Approximate values: calculated results with some random noise added.

Checked the approximate r²SCAN energy barrier for three-dimensional migration for diffusion of interstitial Ti in Ge (+2 charge state, unpaired electrons: 2) and got 0.6 eV.
The approximate HSE number for the energy barrier for three-dimensional migration of diffusion of interstitial Zn in cubic In<sub>2</sub>O<sub>3</sub> (indium oxide) (Ia-3, bixbyite, +2 charge state) is about 0.45 eV.
The approximate r²SCAN energy barrier for three-dimensional migration for Ca migration by the interstitial mechanism in LiTaO3 (R3c, rhombohedral, charge +2) (remark: In r2SCAN the search met a form with two or more host atoms on other elements' sites, 3.2 eV under the path's top) is 4.21 eV.
Using approximate r²SCAN, we find that the energy barrier for three-dimensional migration for diffusion of interstitial Fe in cubic C (Fd-3m, diamond-cubic, neutral, unpaired electrons: 2) is 1.56 eV.
What does approximate HSE give for the 2D migration barrier in the (0 0 1) plane of diffusion of interstitial As in hexagonal WSe<sub>2</sub> (tungsten selenide) (P6<sub>3</sub>/mmc, bulk 2H, neutral, unpaired electrons: 1)? about 1.1 eV.
In approximate HSE, the energy barrier for migration along [0 1 0] associated with diffusion of interstitial C in orthorhombic YF<sub>3</sub> (yttrium fluoride) (Pnma, orthorhombic, +4 charge state) is 1.77 eV.
Approximate r²SCAN predicts the energy barrier for three-dimensional migration for Au-vacancy-assisted migration of Au-site Ru in Au to be about 1.09 eV.
For the energy barrier for migration along [0 1 0] for N migration by the vacancy mechanism in HfSiO4 (I41/amd, zircon-type, on O's site, paired with a vacancy of O, charge -1) (remark: At the highest saddle the closed shell isn't the lowest electronic state), the approximate r²SCAN value is about 4.31 eV.
For K migration by the interstitial mechanism in ZnS (F-43m, zinc-blende, charge +1) (remark: The lowest form's or the saddle's largest moves, in the smaller cell and then in HSE06, add up to over 0.8 Å, so HSE06's value is less sure), we find the approximate HSE energy barrier for three-dimensional migration to be 0.34 eV.
Q: What is the approximate HSE energy barrier for three-dimensional migration for In migration by the vacancy mechanism in Al2O3 (R-3c, corundum, on Al's site, paired with a vacancy of Al, charge -3)? A: about 1.98 eV.
The approximate r²SCAN data give the 2D migration barrier in the (0 0 1) plane for Cu migration by the interstitial mechanism in LiTaO3 (R3c, rhombohedral, charge +1) as about 0.71 eV.
In approximate HSE, the energy barrier for three-dimensional migration associated with Ge migration by the interstitial mechanism in BN (F-43m, zinc-blende, charge 0) is 6.4 eV.
The approximate HSE functional places the energy barrier for three-dimensional migration for Ga-vacancy-assisted migration of Ga-site Si in GaP (gallium phosphide) (-2 charge state) at about 2.7 eV.
With the approximate HSE functional, the energy barrier for three-dimensional migration for diffusion of interstitial Ta in cubic SiC (F-43m, 3C, +1 charge state) (remark: r2SCAN's barrier changed by -0.30 eV from the smaller supercell to the larger, so it may not be converged in the cell's size; In r2SCAN, at the lowest form, the triplet lies only +0.33 eV from the closed shell before it relaxes, and it has a path only in the smaller cell) works out to 1.55 eV.
Estimated energy barrier for migration along [0 0 1] for Zr-vacancy-assisted migration of Zr-site Al in tetragonal ZrO<sub>2</sub> (zirconium oxide) (P4<sub>2</sub>/nmc, tetragonal, -5 charge state) (remark: The guest and the vacancy have formal charges of one sign, so they may repel, and be kept together only by the definition; With this defect the whole of the smaller supercell can distort from the tetragonal structure, and fall in r2SCAN by 0.8 eV; The lowest form's or the saddle's largest moves, in the smaller cell and then in HSE06, add up to over 0.8 Å, so HSE06's value is less sure) (approximate r²SCAN): 2.1 eV.
Property: energy barrier for three-dimensional migration; system: Al migration by the vacancy mechanism in TiO2 (P42/mnm, rutile, on Ti's site, paired with a vacancy of Ti, charge -5) (remark: The guest and the vacancy have formal charges of one sign, so they may repel, and be kept together only by the definition); approximate HSE value: 1.42 eV.
The approximate HSE number for the 2D migration barrier in the (0 0 1) plane of diffusion of interstitial Ca in trigonal La<sub>2</sub>O<sub>3</sub> (lanthanum oxide) (P-3m1, hexagonal, +2 charge state) is 1.86 eV.
At the approximate HSE level, the 2D migration barrier in the (1 0 -1) plane for Ti-vacancy-assisted migration of Ti-site Ge in tetragonal TiO<sub>2</sub> (titanium oxide) (I4<sub>1</sub>/amd, anatase, -4 charge state) (remark: The r2SCAN search in 96 sites also met a path whose top is at only about 2.0 eV) is about 2.29 eV.
